Task: estimate the ML-r2SCAN+rVV10 with HSE06 band edges result for P-6m2 NbN(10-10) on Pna21 BiInO3(110) (remark: this method failed a lab check).
Answer: electron injection barrier 1.64 eV

Q: What does ML-r2SCAN+rVV10 with HSE06 band edges give for Pm-3m YZn(110) on C2/c ZnSiO3(110) (remark: this method failed a lab check)?
A: The electron injection barrier is 1.34 eV.

Task: estimate the ML-r2SCAN+rVV10 with HSE06 band edges result for VB2(10-11)/Ca2SnO4(010) (remark: this method failed a lab check).
Answer: electron injection barrier 1.05 eV

Task: estimate the ML-r2SCAN+rVV10 with HSE06 band edges result for Yb3Si5(10-10)/SiGe(110) (remark: this method failed a lab check).
Answer: electron injection barrier 0.80 eV

Q: What does ML-r2SCAN+rVV10 with HSE06 band edges give for Ta5Si3(110)/CdP2(010) (remark: this method failed a lab check)?
A: The electron injection barrier is 1.20 eV.

Task: estimate the ML-r2SCAN+rVV10 with HSE06 band edges result for CoS2(100)/SrCaSi(100) (remark: this method failed a lab check).
Answer: electron injection barrier 0.82 eV

Q: What does ML-r2SCAN+rVV10 with HSE06 band edges give for Li(110)/Na3Sb(10-11) (remark: this method failed a lab check)?
A: The electron injection barrier is -0.33 eV.

Q: What does ML-r2SCAN+rVV10 with HSE06 band edges give for PdCoO2(0001)/SrNb2O6(010), fit 4 (remark: this method failed a lab check)?
A: The electron injection barrier is 0.82 eV.

Task: estimate the ML-r2SCAN+rVV10 with HSE06 band edges result for Pm(0001)/hexagonal MoTe2(0001), fit 2 (remark: this method failed a lab check; 4f levels left out).
Answer: electron injection barrier 0.37 eV

Task: estimate the ML-r2SCAN+rVV10 with HSE06 band edges result for CoSi2(111)/SrMg2As2(10-11) (remark: this method failed a lab check).
Answer: electron injection barrier 0.92 eV

Q: What does ML-r2SCAN+rVV10 with HSE06 band edges give for Au(100)/AlN(10-10) (remark: this method failed a lab check)?
A: The electron injection barrier is 3.39 eV.

Task: estimate the ML-r2SCAN+rVV10 with HSE06 band edges result for LuIr2(110)/tetragonal PbTiO3(100) (remark: this method failed a lab check).
Answer: electron injection barrier 0.34 eV

Q: What does ML-r2SCAN+rVV10 with HSE06 band edges give for Tb(10-10)/Sr4As2O(001) (remark: this method failed a lab check; 4f levels left out)?
A: The electron injection barrier is 0.00 eV.

Q: What does ML-r2SCAN+rVV10 with HSE06 band edges give for NiSb2(101)/CaAl4O7(100) (remark: this method failed a lab check)?
A: The electron injection barrier is 2.92 eV.

Q: What does ML-r2SCAN+rVV10 with HSE06 band edges give for TaSb2(20-1)/hexagonal CdSe(10-10) (remark: this method failed a lab check)?
A: The electron injection barrier is 0.28 eV.

Q: What does ML-r2SCAN+rVV10 with HSE06 band edges give for TaTe2(20-1)/Ag3PS4(010) (remark: this method failed a lab check)?
A: The electron injection barrier is 1.44 eV.

Task: estimate the ML-r2SCAN+rVV10 with HSE06 band edges result for LaPt2(111)/NaCl(110) (remark: this method failed a lab check).
Answer: electron injection barrier 1.59 eV

Task: estimate the ML-r2SCAN+rVV10 with HSE06 band edges result for ZrTe2(0001)/monoclinic HfZrO4(001) [ferroelectric hafnia (100)] (remark: this method failed a lab check).
Answer: electron injection barrier 2.26 eV

Task: estimate the ML-r2SCAN+rVV10 with HSE06 band edges result for Pm-3m ScPt(110) on R-3c InF3(01-12) (remark: this method failed a lab check).
Answer: electron injection barrier 0.08 eV

Task: estimate the ML-r2SCAN+rVV10 with HSE06 band edges result for TiH2(101)/ThO2(111) (remark: this method failed a lab check).
Answer: electron injection barrier 1.87 eV

Task: estimate the ML-r2SCAN+rVV10 with HSE06 band edges result for FeAl6(100)/ThOTe(001) (remark: this method failed a lab check).
Answer: electron injection barrier -0.28 eV

Q: What does ML-r2SCAN+rVV10 with HSE06 band edges give for P-6m2 NbN(10-12) on Pnma LaFeO3(110), fit 3 (remark: this method failed a lab check)?
A: The electron injection barrier is 1.17 eV.

Q: What does ML-r2SCAN+rVV10 with HSE06 band edges give for TaN(10-10) (P-6m2)/Ca2AsI(10-14) (remark: this method failed a lab check)?
A: The electron injection barrier is 1.76 eV.

Q: What does ML-r2SCAN+rVV10 with HSE06 band edges give for FePt(001)/Li2O(111) (remark: this method failed a lab check)?
A: The electron injection barrier is 4.28 eV.